| Compound | Symmetry | Method | ε_ion |
|---|---|---|---|
| silver cadmium indium selenide (AgCd₂InSe₄) | No. 8 | ML-r2SCAN and r2SCAN+rVV10 | 3.64 |
| Ba5Se4Te | Immm | ML-r2SCAN and r2SCAN+rVV10 | 7.1 |
| zinc gallium oxide (ZnGa₃O₇) | No. 148 | ML-r2SCAN+U | 6.3 |
| La₂B₄O₉ | No. 2 | ML-DFT-r2SCAN | 8.8 |
| rubidium beryllium fluoride (RbBe₂F₅) | No. 5 | ML-DFT-r2SCAN | 2.77 |
| Tl₂W₃S₁₀(TeS₃)₂ | No. 15 | ML-DFT-r2SCAN | 5.1 |
| copper magnesium sulfide (Cu₂Mg₃S₄) | No. 137 | ML-DFT-r2SCAN | 4.58 |
| RbSi₃NiGeO₁₀ | No. 2 | ML-r2SCAN+U and HSE06 | 3.92 |
| barium iron oxide (Ba₃Fe₂O₆) | No. 139 | ML-PBEsol+U | 14.5 |
| Tl₂HgGeTe₄ | No. 121 | ML-r2SCAN and r2SCAN+rVV10 | 17.3 |
| strontium scandium silver selenide (SrScAgSe₃) | No. 63 | ML-r2SCAN and r2SCAN+rVV10 | 14.9 |
| La₁₀Si₆Ge₄O₃₅ | No. 2 | ML-DFT-r2SCAN | 12.4 |
| PbTi3O8 | Cm | ML-DFT-r2SCAN | 33.1 |
| KNa3Ni4F12 | P212121 | ML-r2SCAN+U and HSE06 | 4.03 |
| calcium indium nitride (Ca₃In₂N₄) | No. 14 | ML-DFT-r2SCAN | 12.7 |
| AgZnSiO₂(BO₃) | No. 82 | ML-r2SCAN and HSE06 | 3.64 |
| CrAs₂O₆ | No. 15 | ML-r2SCAN+U and HSE06 | 4.36 |
| potassium yttrium molybdenum oxide (KYMoO₄) | No. 62 | ML-DFT-r2SCAN | 11.0 |
| lanthanum vanadium tungsten oxide (La₄V₅W₄O₂₂) | No. 2 | ML-r2SCAN+U and HSE06 | 14.9 |
| barium gold hafnium sulfide (BaAu₂HfS₄) | No. 23 | ML-DFT-r2SCAN | 7.0 |
| thallium tungsten fluoride (Tl₄WF₇) | No. 12 | ML-r2SCAN+U and HSE06 | 12.1 |
| calcium lanthanum tantalum oxide (Ca₂LaTaO₆) | No. 146 | ML-DFT-r2SCAN | 16.1 |
| AgZnPO4 | I-4 | ML-DFT-r2SCAN | 3.96 |
| barium silver zirconium sulfide (BaAg₂ZrS₄) | No. 23 | ML-DFT-r2SCAN | 7.3 |